Crystal	Space group	Method	Remark	Result
PuPdCuZn	F-43m	ML-r²SCAN	-	bulk modulus 103 GPa
Na₂Pb₂S₃	R3̄m	ML-r2SCAN+rVV10	without LO-TO splitting	highest zone-center phonon frequency 250 cm⁻¹